Machine-learning estimates, not calculations

[ML-predicted HSE06] SiC (space group F-43m), +3 state of the La_C–V_C complex, 3C: rate-limiting migration barrier = 6.15 eV
[ML-predicted HSE06] GaP (space group F-43m), interstitial O atoms carrying total charge -2, zinc-blende: migration barrier = 1.81 eV
[ML-HSE06] zinc-blende InP (space group F-43m), nearest-neighbor pair of In on the P site and substitutional Ga on the P sublattice (remark: shallow levels aren't counted): (-1/-2) level measured from the valence band maximum = 1.15 eV
[ML-predicted HSE06] alpha-quartz GeO2, first-neighbour pair formed by substitutional As on the Ge site and the Cr_i defect (remark: shallow levels aren't counted): ε(+1/0) above the valence band maximum = 4.19 eV
[ML-HSE06] alpha-quartz SiO2 (space group P3221), substitutional magnesium on the silicon sublattice paired with a sodium interstitial: binding energy when E_F lies at the valence band's top = 0.1 eV
[estimated HSE06] monoclinic HfO2, Mn at an interstitial site in the first coordination shell of the F-on-O substitution: binding energy (positive if they attract) (Fermi level at mid-gap) = -0.14 eV
[ML-estimated HSE06] germanium, Te_Ge–V_Ge pair carrying total charge +1: migration energy = 1.23 eV
[surrogate HSE06] HfZrO4 (space group Pc), Zn on Hf's site next to interstitial Fe, an ordered alloy (remark: shallow levels aren't counted): energy of the -3/-4 transition above the valence band top = 5.41 eV